Sr₂TiO₃F₂ [P4/nmm, no. 129], O antisite on the F site (OF) by ML-HSE06 (remark: further charges may be stable) -> acceptor ionization energy (-1/0) 0.64 eV
CaGeS₂ [Pmc2₁, no. 26] by ML-r2SCAN (remark: without LO-TO splitting) -> highest phonon wavenumber at q = 0 (without LO–TO splitting) 358 1/cm
NiMn(CN)₆ [Fm-3m, no. 225] by ML-r2SCAN (remark: without LO-TO splitting) -> highest phonon wavenumber at q = 0 (without LO–TO splitting) 2338 1/cm
Ba₂Hf₃Ni₂O₁₀ [P-1, no. 2] by ML-r2SCAN -> ε(0) 19.0
Si (100)/AgLaOS (102) heterojunction by ML-r²SCAN+rVV10 with HSE06 band edges -> Ev(film) - Ev(substrate) 1.16 eV
BaGeF₆ (11-20)/tetragonal ZrO₂ (001) junction by ML-r²SCAN+rVV10 (remark: this method failed a lab check) -> work of separation 0.67 J m⁻²
Rb₂YLuTe₈Au₄ [I-4, no. 82] by ML-r2SCAN -> predicted band-gap energy 0.00 eV
Y4Zn4Co3Ni9B4 [Fddd] by ML-r2SCAN -> resistivity ρ at 300 K 47 μΩ-cm